At the ML-DFT-r2SCAN level, tetragonal Ca2Rh5InGe2 (No. 127) shows an ωp of 3.07 eV.